Estimates, from a fitted model

# ML-estimated bandgap [eV]; ML-estimated melting point [K]; ML-estimated Debye θ [K]
Cs0.15Li0.6CoO2: 1.16 1400 410
BrMnSb: 1.67 970 190
Mg0.57Al0.43Te2: 1.42 1100 220
ZnHg3(TeCl2)2: 2.58 720 140
AgMo6I13: 1.41 790 110
Bi3BWO9: 2.97 1200 280
Y3BS0.1W0.9O9: 3.96 1800 440
MnRh2W3O13: 1.67 1500 380
ZnAl2Se1.61Te2.39: 2.64 1400 240
TlBi0.75Al0.25S2 (Fm-3m): 1.00 920 170
AlCd2LiTe4: 2.21 1100 180
Lu0.94Yb0.06N: 1.74 3000 460
I2Mn0.94O0.06: 3.96 860 130
Ba2GaSbS5: 2.58 1300 230
Nd2MoW3O12: 1.20 1700 380
CdAg2GeSe4: 1.42 1100 180